Lu on Si(111), with segregated Mo; ML-r2SCAN with HSE06 band edges (remark: this method failed a lab check); n-type barrier height: 0.27 eV